Within ML-r²SCAN+U, Pb$_{3}$LaMn$_{4}$O$_{12}$ in P$\bar{4}$2m is found to have a ρ × λ (worst axis) of 51 ×10⁻¹⁶ Ω m². Within ML-HSE06, Rb$_{4}$TeSe in P2$_{1}$/m is found to have a predicted spin-orbit-corrected direct band-gap energy of 2.33 eV. K4Fe2O5 in C2/c was studied in ML-r²SCAN+U shifted to the HSE06 gap, where its 589 nm refractive index equals 1.79. Ba$_{3}$Zn$_{3}$(TeO$_{6}$)(VO$_{4}$)$_{2}$ in P321 was studied in ML-r2SCAN, where its ionic contribution to the dielectric constant equals 8.4. YMg$_{3}$Mn$_{4}$O$_{12}$ in Im$\bar{3}$ was studied in ML-r²SCAN+U, where its Fermi-level density of states equals 0.101 per eV per atom. Within ML-r2SCAN, Ca3Co2Cl12 in P-3m1 is found to have a basal-plane hole effective mass of 5.7 mₑ. The (112) surface of Zr3SiO8 in I-42m (from the bulk band edges) was studied in ML-HSE06, where its electron affinity (EA) equals 2.94 eV. K$_{3}$Sc$_{6}$CoCu$_{6}$ in P4/mmm was studied in ML-r2SCAN, where its minimum plasma energy ħω_p equals 1.35 eV. Ba2SrSn2O7 in P-1 (at 300 K) was studied in ML-r2SCAN, where its coherence contribution to lattice thermal conductivity in percent equals 20.4. Within ML-r²SCAN+rVV10 and r²SCAN, Np$_{2}$Se$_{3}$S in P1 is found to have an average longitudinal optical (LO) phonon energy of 23.5 meV. PrNi$_{2}$Sb$_{2}$ in P4/nmm was studied in ML-r2SCAN, where its ρ equals 8.42 g/cm^3. Sr$_{2}$Pt$_{4}$Rh$_{3}$Ge in P$\bar{4}$m2 was studied in ML-r2SCAN, where its DOS at E$_{F}$ equals 0.675 per eV per atom. BiCrZrO$_{6}$ in Cmm2 was studied in ML-r²SCAN+U, where its longitudinal sound velocity equals 6.72 km s⁻¹. Ba2SnSe2S2 in P21/m was studied in ML-HSE06, where its predicted band gap in the presence of spin-orbit coupling equals 2.57 eV. Within ML-r2SCAN, ZnAs$_{7}$Ir$_{7}$S$_{8}$ in Pca2$_{1}$ is found to have a predicted direct band gap deformation potential ∂E$_{g}$,dir/∂ln V of -1.29 eV. Within ML-r2SCAN, Ga$_{16}$Co$_{7}$Ni$_{4}$PdAu$_{4}$ in I$\bar{4}$m2 is found to have a current spin polarisation P of 46 %. Within ML-r2SCAN, Gd$_{2}$MnV$_{3}$GeRu in R$\bar{3}$m is found to have a CIE L* of 78.2. TlScSe$_{2}$ in R$\bar{3}$m was studied in ML-r²SCAN+rVV10 shifted to the HSE06 gap, where its ideal solar conversion efficiency of a 0.5 micron thick PV cell without phonon-assisted absorption equals 3.7 %. Within ML-HSE06, CaAlGeN$_{3}$ in P2$_{1}$ is found to have an electronic polarizability α$_{e}$ of 9.6 Å³ per formula unit. Zn2ZrPt in F-43m was studied in ML-r2SCAN, where its B/G ratio equals 5.38. Within ML-r2SCAN, Cu5ZnAl2 in I41/amd is found to have an imaginary part of the interband dielectric function at 1 eV of 2.32. Within ML-r2SCAN, LaTa$_{3}$O$_{9}$ in I$\bar{4}$ (at 300 K) is found to have a frequency ω at which the normalized cumulative κ$_{L}$ reaches 50% of 58.5 cm⁻¹. KTlB$_{2}$Cl$_{8}$ in R$\bar{3}$ was studied in ML-r²SCAN+rVV10 shifted to the HSE06 gap, where its ordinary index n$_{o}$ at 589 nm (E ⊥ c) equals 1.78. Hf$_{5}$H$_{13}$N$_{3}$O$_{4}$S in P$\bar{1}$ was studied in ML-r²SCAN + spin-orbit coupling, where its spin-splitting strength α in the conduction band equals 0.0000 eV Å. Within ML-r²SCAN+rVV10, USb$_{7}$Se$_{8}$O$_{4}$ in R$\bar{3}$m is found to have a ρ of 6.25 g/cm^3. CaNi$_{2}$O$_{3}$ in P4/mmm was studied in ML-HSE06, where its predicted smallest direct band-gap energy E$_{g}$,dir equals 3.95 eV. Ca$_{6}$IrAl$_{2}$ in P$\bar{6}$2m was studied in ML-r2SCAN, where its Drude plasma energy (maximum over directions) equals 3.12 eV. Ti$_{5}$Al in P$\bar{6}$2m was studied in ML-r2SCAN, where its imaginary part of the interband dielectric function at 0.75 eV equals 57. Within ML-r2SCAN, SrTi$_{3}$Bi$_{4}$ in Fmmm is found to have a B/G ratio of 1.65. LaAl$_{2}$N$_{3}$ in Cmc2$_{1}$ was studied in ML-r2SCAN, where its phonon contribution to the Helmholtz free energy (T = 600 K) equals -18 meV atom⁻¹. A Mg-on-Zr antisite (Mg$_{\mathrm{Zr}}$) in Mg$_{3}$ZrTi$_{2}$O$_{9}$ in Cm (in the growth that favours it most) was studied in ML-r²SCAN with HSE06 band edges (remark: further charges may be stable), where its defect formation energy at the valence band maximum (q = -1) equals 4.20 eV. C6H8AuN3 in C2/m was studied in ML-HSE06, where its refractive index anisotropy (Δn) equals 0.305.